# Properties predicted by machine learning for known or invented materials (not calculations)

ML-r²SCAN+rVV10 with HSE06 band edges predicts that ZrSe2 (0001) covered by SrH2 (001) has a valence offset (film less substrate) of 0.03 eV.
an ML model of a learned potential gives amorphous Si28.1Mg4.7Sr3.2O64 a density of 2.49 g/cm³.
ML-HSE06 + spin-orbit coupling predicts that the interface of CdSe with CdS, (001) orientation, at the in-plane lattice constant of GaP (remark: this method failed a lab check) has a hole barrier from the first layer into the second of 0.76 eV.
ML-r²SCAN+rVV10 gives monoclinic Al2S2BrCl (Cm) a hole mass of 1.47 m_e.